Predictions of a model fitted to DFT for materials that may not exist (not first-principles results):

With ML-r²SCAN, we obtain for monoclinic Sc₄NiGa₅ [C2/m] a cohesive energy with SOC of 4.1 eV atom⁻¹.

Calculations on orthorhombic AuBi₂ [Pbca] with ML-r²SCAN yield a cohesive energy with SOC of 2.4 eV atom⁻¹.

With ML-r²SCAN, we obtain for hexagonal SrIr₆SiSb₃ [P6̄m2] a cohesive energy with SOC of 5.1 eV atom⁻¹.

Calculations on tetragonal Hf₂TiGeAu [P4/mmm] with ML-r²SCAN yield a cohesive energy with SOC of 5.3 eV atom⁻¹.

Calculations on monoclinic LaPd₄In₂Sn [C2] with ML-r²SCAN yield a cohesive energy with SOC of 4.2 eV atom⁻¹.

Calculations on Mn6Te5 [C2/m] with ML-r2SCAN+rVV10 yield a cohesive energy with SOC of 3.3 eV atom⁻¹.

With ML-r²SCAN, we obtain for orthorhombic Ba₆In₃F [Cmc2₁] a cohesive energy with SOC of 3.0 eV atom⁻¹.

With ML-r²SCAN, we obtain for tetragonal ScPt₆Ag [P4/mmm] a cohesive energy with SOC of 5.3 eV atom⁻¹.

Calculations on tetragonal CrGeBi₂P₃Pt₆ [P4mm] with ML-r²SCAN yield a cohesive energy with SOC of 4.3 eV atom⁻¹.

Calculations on monoclinic La₆As₅Ag [C2/m] with ML-r2SCAN+rVV10 yield a cohesive energy with SOC of 5.2 eV atom⁻¹.

Calculations on hexagonal Ba₇Zr₇Ir₆PdAu [P6/mmm] with ML-r²SCAN yield a cohesive energy with SOC of 5.1 eV atom⁻¹.

Calculations on tetragonal SrAu₂Bi₄ [P4₂/mnm] with ML-r2SCAN+rVV10 yield a cohesive energy with SOC of 2.9 eV atom⁻¹.

Calculations on hexagonal KNi₂Ga₉ [P6/mmm] with ML-r²SCAN yield a cohesive energy with SOC of 3.1 eV atom⁻¹.

Calculations on hexagonal Nb₆OsPt [P6₂22] with ML-r²SCAN yield a cohesive energy with SOC of 6.8 eV atom⁻¹.

With ML-r²SCAN, we obtain for tetragonal YSc₅Rh₄ [P4/mmm] a cohesive energy with SOC of 5.4 eV atom⁻¹.

Calculations on tetragonal PAu₄ [I4/m] with ML-r²SCAN yield a cohesive energy with SOC of 3.4 eV atom⁻¹.